Estimated by a model fitted to DFT

hexagonal Cd(0001) on top of L21 Co₂FeAl(111) was studied in ML-estimated r²SCAN+rVV10, where its ideal work of separation (W_sep) equals 2.39 J m-2.
hexagonal WC(101̄1) on top of orthorhombic BiTi₈O₇(010) was studied in ML-estimated r²SCAN+rVV10, where its ideal work of separation (W_sep) equals 3.87 J m-2.